- rhombohedral MgAl2Se4 (0001) on a rhombohedral CdCN2 (01-12) substrate, lattice match 2: ML-r²SCAN+rVV10 with HSE06 band edges valence offset (film less substrate) 0.17 eV
- hexagonal PbI2 (0001) [4H polytype] on a tetragonal Sr2TiO4 (001) substrate: ML-r²SCAN+rVV10 with HSE06 band edges valence offset (film less substrate) -1.49 eV
- cubic BAs (111)B on a hexagonal Sr3GaN3 (0001) substrate: ML-r²SCAN+rVV10 with HSE06 band edges valence offset (film less substrate) 1.55 eV
- orthorhombic SrCaGe (100) on a cubic PbS (100) substrate: ML-r²SCAN+rVV10 with HSE06 band edges valence offset (film less substrate) 0.58 eV
- rhombohedral KErTe2 (10-14) on a cubic Gd2O3 (110) substrate: ML-r²SCAN+rVV10 with HSE06 band edges (remark: 4f levels left out) valence offset (film less substrate) 2.85 eV
- rhombohedral GaF3 (0001) on a cubic Ge (100) substrate: ML-r²SCAN+rVV10 with HSE06 band edges valence offset (film less substrate) -6.19 eV
- SiO2 (101) (P4_32_12) on a tetragonal ZnF2 (100) substrate: ML-r²SCAN+rVV10 with HSE06 band edges valence offset (film less substrate) 0.80 eV
- Cmc21 SrBi2Ta2O9(110) on Pna21 MgSiN2(100), fit 2: ML-r²SCAN+rVV10 with HSE06 band edges valence offset (film less substrate) -1.28 eV
- tetragonal SmSF (001) on a cubic Rb2S (110) substrate: ML-r²SCAN+rVV10 with HSE06 band edges (remark: 4f levels left out) valence offset (film less substrate) -0.85 eV
- P42/nmc ZrO2(001) on C2/m MgV2O6(10-1): ML-r²SCAN+rVV10 with HSE06 band edges valence offset (film less substrate) -0.09 eV
- rhombohedral NaInS2 (10-11) on a tetragonal HgCdTe2 (001) [zincblende (100)] substrate: ML-r²SCAN+rVV10 with HSE06 band edges valence offset (film less substrate) -1.45 eV
- rhombohedral AlF3 (10-14) on a cubic LiCl (100) substrate, lattice match 2: ML-r²SCAN+rVV10 with HSE06 band edges valence offset (film less substrate) -4.07 eV